Calculated results with some random noise added

{"compound": "4H-silicon carbide", "system": "hydrogen-carbon pair (Hᵢ–C_Si)", "method": "approximate HSE06", "(0/−) defect level above the top of the valence band [eV]": 2.71}
{"compound": "alpha-alumina", "system": "carbon-carbon pair (C_O–C_Al)", "method": "approximate HSE06", "remark": "a level of C_Al–C_O may be missing", "(3+/0) defect level above the top of the valence band [eV]": 2.51}
{"compound": "zincblende boron nitride", "system": "vacancy-silicon pair (V_N–Si_B)", "method": "approximate HSE06", "(2+/+) defect level above the top of the valence band [eV]": 2.46}
{"compound": "monoclinic hafnium oxide", "system": "tin-nitrogen pair (Sn_Hf–N_O)", "method": "approximate HSE06", "remark": "the host may rearrange around N_O–Sn_Hf(+5)", "(5+/4+) defect level above the top of the valence band [eV]": 0.69}
{"compound": "low quartz (silica)", "system": "boron-boron pair (B_Si–B_Si)", "method": "approximate HSE06", "(−/2−) defect level above the top of the valence band [eV]": 4.08}
{"compound": "C-type scandium oxide", "system": "nitrogen-nitrogen pair (N_O–N_O)", "method": "approximate HSE06", "remark": "the host may rearrange around N_O–N_O(+4)", "(4+/3+) defect level above the top of the valence band [eV]": 0.9}
{"compound": "C", "space_group": "Fd-3m", "system": "Al on C's site next to As on C's site", "method": "approximate HSE06", "(2+/+) defect level above the top of the valence band [eV]": 0.47}
{"compound": "wurtzite GaN", "space_group": "P63mc", "system": "Mn on Ga's site next to a vacancy of N", "method": "approximate HSE06", "(3+/2+) defect level above the top of the valence band [eV]": 0.47}